# Surrogate-model predictions for possibly hypothetical materials (not simulated directly)

In(101) on YAlO3(001) (orthorhombic perovskite structure) by ML-r2SCAN+rVV10 with HSE06 band edges => electron barrier 3.24 eV
Ta(110)/PbF2(111) by ML-r2SCAN+rVV10 with HSE06 band edges => electron barrier 2.26 eV
Ti(0001)/Mg2SiO4(100) by ML-r2SCAN+rVV10 with HSE06 band edges => electron barrier 2.07 eV
In(101)/BaO(110) by ML-r2SCAN+rVV10 with HSE06 band edges => electron barrier 0.39 eV